Machine-learning estimates, not calculations

B₆P(10-11) deposited on MgRh₂O₄(110) was studied in estimated r2SCAN+rVV10, where its work of separation equals 3.6 J/m².
TiGa₃(001) deposited on VTc(111) was studied in estimated r2SCAN+rVV10, where its work of separation equals 4.3 J/m².
Within estimated r2SCAN+rVV10, MgGeAs₂(110) deposited on LaSF(001) is found to have a work of separation of 0.7 J/m².
Mo₃Te₄(10-11) deposited on BaGeF₆(01-12) was studied in estimated r2SCAN+rVV10 (remark: this method failed a lab check: work of separation), where its work of separation equals 0.3 J/m².
Al3Sc(111) on TiO2(101) (anatase structure) was studied in estimated r2SCAN+rVV10 (remark: this method failed a lab check: a work of adhesion's change between two substrates), where its work of separation equals 1.3 J/m².
Within estimated r2SCAN+rVV10, ZrTe₂(0001) deposited on LaRh₂(111) is found to have a work of separation of 1.6 J/m².
Within estimated r2SCAN+rVV10, CoSn(20-21) deposited on LaB₆(111) is found to have a work of separation of 1.7 J/m².
Mg₃P₂(110) deposited on BaBiO₃(010) was studied in estimated r2SCAN+rVV10, where its work of separation equals 1.9 J/m².
Within estimated r2SCAN+rVV10, a Bi(0001)/YTaO₄(010) stack (remark: this method failed a lab check: a work of adhesion's change between two substrates) is found to have a work of separation of 0.4 J/m².
Within estimated r2SCAN+rVV10, P6/mmm YB2(11-20) on Pm-3m PaIr3(110) is found to have a work of separation of 5.2 J/m².
Within estimated r2SCAN+rVV10, P4/nmm TaMoN(001) on P6/mmm VB2(10-12) is found to have a work of separation of 3.4 J/m².
TiO₂(100) [P4₂/mnm] deposited on CaMgC₂O₆(10-14) was studied in estimated r2SCAN+rVV10, where its work of separation equals 0.8 J/m².
Im-3m Li(111) on Fm-3m Al(111) was studied in estimated r2SCAN+rVV10, where its work of separation equals 1.4 J/m².
Within estimated r2SCAN+rVV10, PtSi(011) deposited on Po(100) is found to have a work of separation of 1.1 J/m².
ZnGa₂O₄(110) deposited on NbFeSb(110) was studied in estimated r2SCAN+rVV10, where its work of separation equals 2.3 J/m².
Within estimated r2SCAN+rVV10, Pm-3m Ti3AlN(100) on Pa-3 CuS2(100) is found to have a work of separation of 4 J/m².
MoP(10-11) deposited on NbGe₂(0001) was studied in estimated r2SCAN+rVV10, where its work of separation equals 3.8 J/m².
PtSi(100) deposited on ScGe₂(010) was studied in estimated r2SCAN+rVV10, where its work of separation equals 2.9 J/m².
Within estimated r2SCAN+rVV10, SnNb₂O₆(100) deposited on Al₅C₃N(0001) is found to have a work of separation of 0.4 J/m².
Within estimated r2SCAN+rVV10, Pnnm InS(100) on R-3m LaCuO2(01-12) is found to have a work of separation of 0.5 J/m².
Within estimated r2SCAN+rVV10, LaRu₂(111) deposited on MnPt(110) is found to have a work of separation of 3 J/m².
YAlO₃(001) deposited on CeO₂(110) was studied in estimated r2SCAN+rVV10, where its work of separation equals 1.8 J/m².
Nb₃Al₂C(110) deposited on PtS(101) was studied in estimated r2SCAN+rVV10 (remark: this method failed a lab check: work of separation), where its work of separation equals 3.4 J/m².
Within estimated r2SCAN+rVV10, Ga(111) deposited on Ti₂AlC(0001) is found to have a work of separation of 3.8 J/m².